Estimates, from a fitted model

Each compound, then its ML-estimated elastic constant C11 [GPa]
K2Ti3H4Si6N14, 229
MnZn2GeS5, 81
AgSi, 138
cubic YbTmAs4 (space group F-43m), 139
cubic EuTaO4 (space group Fm-3m), 319
Ba3CoAs2O9, 134
AgH, 83
Fe2.8665Ga0.0585Ca0.081Zn0.069Al1.9Si3O12, 305